A fitted model's guesses

Mo5Si3/AlSb(001) by ML-r2SCAN → interface energy 1.5 J/m²
rhombohedral Zr2SrC2 [R-3m] by ML-r2SCAN → energy of formation -0.6 eV/atom
LaCu2/InAlAs2(001) by ML-r2SCAN with HSE06 band edges (remark: this method failed a lab check) → electron barrier 0.1 eV
tetragonal BaW3 [P4] by ML-r2SCAN → predicted band gap 0.0 eV
cubic Pa9Sc9ZrN7 [P4132], neutral Pa vacancy (VPa), Pa-rich growth conditions by ML-r2SCAN → defect formation energy 1.9 eV
La5Rh2As [I4/mcm] by ML-r2SCAN → energy of formation -0.8 eV/atom
GaAs covered by Mg2Ta2O7 by ML-r2SCAN with hybrid band edges (remark: a learned potential made the glass; this method failed a lab check) → electron barrier 1.8 eV
amorphous lanthanum titanium tungsten zirconium oxide (Ti/(La+Ti+W+Zr) = 0.3, W/(La+Ti+W+Zr) = 0.19, Zr/(La+Ti+W+Zr) = 0.18) by ML-r2SCAN+rVV10 (remark: a learned potential made the glass) → Young's modulus 87 GPa
triclinic Au15Pt3Cr2V12Be8 [P1] by ML-r2SCAN → shear modulus 57 GPa
tetragonal Cd2HgBeSe4 (101) [I-42m], from the bulk band edges by ML-r2SCAN+rVV10 → ionization energy 6.0 eV
tetragonal AlCa2O3F [P4/nmm], T = 300 K by ML-r2SCAN → isotopically pure lattice thermal conductivity 6 W/(m K)
orthorhombic FeCsF4 [Cmcm] by ML-r2SCAN+U and HSE06 → static permittivity 8
SrMg2N2(0001)/AlP(110) by ML-r2SCAN+rVV10 with HSE06 band edges → valence offset (film less substrate) 0.2 eV
YScO2(O2) [Imma] by ML-r2SCAN → mean electron mass 1.2 m_e
monoclinic Al2FeBiS6 (100) [C2/c], from the bulk band edges by ML-HSE06 → ionization energy 6.8 eV
C10H18O4W2 [P21/c] by ML-r2SCAN+rVV10 → mean electron mass 7 m_e